# Estimates from a network trained on simulations for possibly hypothetical materials (not simulated directly)

ML-r²SCAN+rVV10 run on Na(H₃VO₄)(HSO₄) (space group P2₁), (100) surface plane, from the bulk band edges finished: ionization potential = 7.65 eV